Machine-learning estimates, not calculations

When the Cr_i defect next to substitutional Ge on the Ga site in monoclinic Ga2O3 is calculated with ML-predicted HSE06 (remark: shallow levels aren't counted), the location of ε(+2/+1) above the valence band edge is 3.28 eV.
We ran estimated HSE06 on a nearest-neighbor pair of a La atom occupying a Mg site and substitutional Fe on the Mg sublattice in rock-salt MgO (remark: shallow levels aren't counted) and found that its ε(+1/0) referenced to the valence band edge is 5.48 eV.
We ran ML-predicted HSE06 on N on O's site next to interstitial Ni in bixbyite Sc2O3 (remark: shallow levels aren't counted) and found that its energy of the +2/+1 transition above the valence band top is 1.47 eV.
We ran surrogate HSE06 on Sr on Ge's site next to interstitial H in quartz-type GeO2 (remark: shallow levels aren't counted) and found that its ε(+2/+1) referenced to the valence band edge is 0.5 eV.